ML-r2SCAN+rVV10 predicts that Cu$_5$NaS$_3$ (Cmcm) has a shear modulus of 22 GPa.